crystal & space group & method & cohesive energy per atom with spin-orbit coupling (SOC) [eV atom⁻¹] \\
\hline
Na2GeTe3 & C2/m & ML-r²SCAN+rVV10 & 2.7 \\